Output of a DFT surrogate (not simulated directly)

Q: What does ML-r²SCAN give for Ru4AuCr (C2/m)?
A: The quasi-static Q_LSPR (−ε1/ε2) at 633 nm is 0.33.